Estimates for ideal, clean interfaces

With surrogate r2SCAN+rVV10, we obtain for GaP(110)/GdScO₃(100) a work of separation of 1.52 J/m².